{"formula": "K12RbHg2I16Cl", "sg": "C2221", "xc": "ML-r²SCAN", "shear modulus μ [GPa]": 4.8}